Surrogate-model predictions (not simulated directly):

With ML-r2SCAN shifted to the HSE06 gap with spin–orbit coupling, we obtain for BiAuSeS<sub>2</sub> in P2<sub>1</sub>/m, monoclinic an absorption coefficient at 589 nm from direct transitions of 37 per μm.
With ML-r2SCAN+rVV10 shifted to the HSE06 gap, we obtain for C<sub>26</sub>H<sub>37</sub>ClO<sub>6</sub>SSi in P1, triclinic an absorption coefficient at 589 nm from direct transitions of 0 per μm.
Calculations on RbAuSnS<sub>3</sub> in C2/m, monoclinic with ML-r2SCAN+rVV10 shifted to the HSE06 gap yield an absorption coefficient at 589 nm from direct transitions of 0 per μm.
With ML-r2SCAN shifted to the HSE06 gap, we obtain for Ti<sub>2</sub>Rh<sub>2</sub>InSb in I-42d, tetragonal an absorption coefficient at 589 nm from direct transitions of 43 per μm.
With ML-r2SCAN+U shifted to the HSE06 gap, we obtain for CoSnF<sub>7</sub> in Pnna, orthorhombic an absorption coefficient at 589 nm from direct transitions of 0 per μm.
Calculations on Pa<sub>2</sub>Cd<sub>2</sub>PoI<sub>10</sub>Cl<sub>2</sub> in P-1, triclinic with ML-r2SCAN shifted to the HSE06 gap with spin–orbit coupling yield an absorption coefficient at 589 nm from direct transitions of 0 per μm.
With ML-r2SCAN shifted to the HSE06 gap with spin–orbit coupling, we obtain for KZnPb<sub>14</sub>Br<sub>4</sub>F<sub>27</sub> in P-6, hexagonal an absorption coefficient at 589 nm from direct transitions of 0 per μm.
Calculations on Bi<sub>4</sub>Si<sub>3</sub>O<sub>12</sub> in R3c, rhombohedral with ML-r2SCAN shifted to the HSE06 gap yield an absorption coefficient at 589 nm from direct transitions of 0 per μm.
Calculations on C<sub>12</sub>H<sub>12</sub>BrPS in P-1, triclinic with ML-r2SCAN shifted to the HSE06 gap with spin–orbit coupling yield an absorption coefficient at 589 nm from direct transitions of 0 per μm.
With ML-r2SCAN shifted to the HSE06 gap with spin–orbit coupling, we obtain for AgSbP<sub>3</sub>S<sub>9</sub> in C2/c, monoclinic an absorption coefficient at 589 nm from direct transitions of 6 per μm.
With ML-r2SCAN+rVV10 shifted to the HSE06 gap, we obtain for Si<sub>4</sub>Ge<sub>3</sub>Mo<sub>4</sub>P<sub>24</sub>S in P1, triclinic an absorption coefficient at 589 nm from direct transitions of 5 per μm.
With ML-r2SCAN shifted to the HSE06 gap, we obtain for LiTlZnSeS in P-4 an absorption coefficient at 589 nm from direct transitions of 0 per μm.
With ML-r2SCAN+rVV10 shifted to the HSE06 gap, we obtain for SrSe<sub>3</sub> in P-42<sub>1</sub>m, tetragonal an absorption coefficient at 589 nm from direct transitions of 0 per μm.
With ML-r2SCAN shifted to the HSE06 gap, we obtain for NbAg<sub>2</sub>PtIF<sub>12</sub> in Cm, monoclinic an absorption coefficient at 589 nm from direct transitions of 0 per μm.
Calculations on Y<sub>7</sub>ScTl<sub>16</sub>Ag<sub>8</sub>Cl<sub>48</sub> in P2<sub>1</sub>/c, monoclinic with ML-r2SCAN shifted to the HSE06 gap with spin–orbit coupling yield an absorption coefficient at 589 nm from direct transitions of 0 per μm.
With ML-r2SCAN shifted to the HSE06 gap, we obtain for Ba<sub>10</sub>(O<sub>2</sub>)(PO<sub>4</sub>)<sub>6</sub> in P-3, trigonal an absorption coefficient at 589 nm from direct transitions of 0 per μm.
Calculations on Ti<sub>2</sub>Ir<sub>2</sub>AlSb in P-1, triclinic with ML-r2SCAN shifted to the HSE06 gap yield an absorption coefficient at 589 nm from direct transitions of 24 per μm.
Calculations on NH<sub>4</sub>Gd<sub>2</sub>HO<sub>4</sub> in P2<sub>1</sub>/c, monoclinic with ML-r2SCAN+rVV10 shifted to the HSE06 gap yield an absorption coefficient at 589 nm from direct transitions of 0 per μm.
With ML-r2SCAN+rVV10 shifted to the HSE06 gap, we obtain for Cd<sub>2</sub>AlAsCl<sub>4</sub> in I4<sub>1</sub>/a, tetragonal an absorption coefficient at 589 nm from direct transitions of 0 per μm.
Calculations on H<sub>2</sub>CeS<sub>2</sub>Cl<sub>2</sub> in I4/mmm, tetragonal with ML-r2SCAN+rVV10 shifted to the HSE06 gap yield an absorption coefficient at 589 nm from direct transitions of 13 per μm.
With ML-r2SCAN+rVV10 shifted to the HSE06 gap, we obtain for CuAl<sub>2</sub>O<sub>3</sub>I in Cm, monoclinic an absorption coefficient at 589 nm from direct transitions of 0 per μm.
Calculations on C<sub>11</sub>H<sub>12</sub>Br<sub>4</sub>O in P312, trigonal with ML-r2SCAN+rVV10 shifted to the HSE06 gap yield an absorption coefficient at 589 nm from direct transitions of 0 per μm.
With ML-r2SCAN+rVV10 shifted to the HSE06 gap, we obtain for Rb<sub>2</sub>BaSnTe<sub>4</sub> in I-42m, tetragonal an absorption coefficient at 589 nm from direct transitions of 0 per μm.
Calculations on Hf<sub>4</sub>Zr<sub>2</sub>N<sub>6</sub>O<sub>3</sub> in P6<sub>3</sub>/mmc, hexagonal with ML-r2SCAN shifted to the HSE06 gap yield an absorption coefficient at 589 nm from direct transitions of 0 per μm.